Estimates for ideal, clean interfaces

{"formula": "Ti2AlC (0001)/RuSi (110) interface", "xc": "ML-estimated r2SCAN+rVV10", "remark": "this method failed a lab check: work of separation", "work of separation [J/m²]": 4.52}